Ru(10-11)/single-layer SnSe2 contact by ML-r2SCAN+rVV10 → unrelaxed work of separation W_sep 6.02 J/m²
Sn(101)/single-layer Bi2Te3 contact by ML-r2SCAN+rVV10 → unrelaxed work of separation W_sep 0.41 J/m²
monolayer MoSe2 on ZrSiSe by ML-r2SCAN+rVV10 → unrelaxed work of separation W_sep 0.29 J/m²
monolayer WSe2 on MoSi2(110) by ML-r2SCAN+rVV10 → unrelaxed work of separation W_sep 0.63 J/m²
monolayer MoSi2N4 on TiN(100) by ML-r2SCAN+rVV10 → unrelaxed work of separation W_sep 0.53 J/m²
PdBi2/single-layer PtSe2 contact by ML-r2SCAN+rVV10 → unrelaxed work of separation W_sep 0.43 J/m²
Al(100)/single-layer HfSe2 contact by ML-r2SCAN+rVV10 → unrelaxed work of separation W_sep 0.38 J/m²
HfN(100)/single-layer WSi2N4 contact by ML-r2SCAN+rVV10 → unrelaxed work of separation W_sep 0.70 J/m²
NiAl(110)/single-layer SnSe contact by ML-r2SCAN+rVV10 → unrelaxed work of separation W_sep 1.24 J/m²
Y(10-10)/single-layer SnO contact by ML-r2SCAN+rVV10 → unrelaxed work of separation W_sep 1.69 J/m²
Rh(100)/single-layer GaS contact by ML-r2SCAN+rVV10 → unrelaxed work of separation W_sep 1.46 J/m²
monolayer WSi2N4 on NbC(100) by ML-r2SCAN+rVV10 → unrelaxed work of separation W_sep 0.43 J/m²
monolayer ZrNCl on HfSiS by ML-r2SCAN+rVV10 → unrelaxed work of separation W_sep 0.24 J/m²
Hf(0001)/single-layer MoSe2 contact by ML-r2SCAN+rVV10 → unrelaxed work of separation W_sep 2.11 J/m²
VN(100)/single-layer ZrNCl contact by ML-r2SCAN+rVV10 → unrelaxed work of separation W_sep 0.54 J/m²
TaN(100)/single-layer MoSe2 contact by ML-r2SCAN+rVV10 → unrelaxed work of separation W_sep 1.36 J/m²
Ag(110)/single-layer WSi2N4 contact by ML-r2SCAN+rVV10 → unrelaxed work of separation W_sep 0.43 J/m²
Al(111)/single-layer Bi2Se3 contact by ML-r2SCAN+rVV10 → unrelaxed work of separation W_sep 0.49 J/m²
Co(10-10)/single-layer PtS2 contact by ML-r2SCAN+rVV10 → unrelaxed work of separation W_sep 2.06 J/m²
monolayer BiOCl on Hf(10-10) by ML-r2SCAN+rVV10 → unrelaxed work of separation W_sep 3.15 J/m²
Zn(10-10)/single-layer ZrSe3 contact by ML-r2SCAN+rVV10 → unrelaxed work of separation W_sep 0.66 J/m²
NiTe2/single-layer MoTe2 contact by ML-r2SCAN+rVV10 → unrelaxed work of separation W_sep 0.31 J/m²
TaC(100)/single-layer GaTe contact by ML-r2SCAN+rVV10 → unrelaxed work of separation W_sep 0.56 J/m²
ZrSiSe/single-layer PtTe2 contact by ML-r2SCAN+rVV10 → unrelaxed work of separation W_sep 0.32 J/m²